Learned estimates of DFT results for materials that may not exist (not first-principles results)

Compound	Symmetry	Theory	Result
Pb4AuAg	I-4m2	ML-r2SCAN	SOC-corrected formation energy 0.09 eV/atom
Sn4Ba4O11	Pm	ML-r²SCAN shifted to the HSE06 gap	birefringence value (Δn) at λ = 589 nm 0.38